Estimates, from a fitted model

For each compound: ML-estimated Young's modulus [GPa]; ML-estimated bulk modulus K [GPa]
RbIn<sub>13</sub> is 27.4 33.7
Re<sub>0.6</sub>Os<sub>0.4</sub>O<sub>0.88</sub> [Fm-3m, #225] is 323 326
Ni<sub>4</sub>Sb<sub>5.37</sub>Pd<sub>6.63</sub> [Im-3, #204] is 108 137
Sr<sub>2</sub>NaAlSi<sub>2</sub> [Pnma, #62] is 65 41.2
Ni0.8Pt0.2 [Fm-3m] is 218 203
Ti<sub>0.28</sub>Zr<sub>0.207</sub>Sc<sub>0.483</sub>H<sub>0.03</sub>C is 319 187
Tb<sub>2</sub>Lu<sub>2</sub>Sn<sub>6</sub>Sc<sub>2</sub>O<sub>21</sub> is 240 197
Ti<sub>2</sub>Pt<sub>3</sub> is 199 208
Sc3Ag4Ge4 is 133 99
Ti0.92Ta0.08C is 467 250
Gd<sub>2</sub>Fe<sub>2</sub>C<sub>3</sub> is 160 128
Al<sub>7</sub>Cd [I4/mmm, #139] is 76 73
Cd<sub>4</sub>N is 63 63
CoMoP is 319 239
CSSb2 is 35.4 24.3
InGeMo is 196 124
Ho<sub>0.5</sub>Tb<sub>0.5</sub> is 59 40.5
LaAl<sub>5</sub>Ni [P4/mmm, #123] is 145 85
TaTi<sub>4</sub>C<sub>4</sub>N is 494 269
Li<sub>4</sub>InBr<sub>3</sub> is 30.5 21.1
InCuPtSe<sub>3</sub> is 58 56
HfZr<sub>4</sub>CN<sub>4</sub> is 404 240
Zr2.1Ni2Sn0.9 is 181 148
TaGa2 is 192 130
AlInHgSe<sub>4</sub> is 46.6 37.0
CuSn<sub>2</sub> is 81 72
ordered Sn<sub>0.25</sub>Si<sub>0.75</sub>Te is 39.6 30.4
NdNb3O9 is 180 143
Zr<sub>0.4</sub>Tm<sub>0.6</sub> [P6<sub>3</sub>/mmc, #194] is 71 56
YbSc(FeO<sub>3</sub>)<sub>2</sub> is 208 171
Ti<sub>0.7</sub>V<sub>0.3</sub>C is 476 254
Si<sub>0.0195</sub>Zn<sub>0.0065</sub>Ge<sub>0.966</sub>Sn<sub>0.008</sub> is 107 71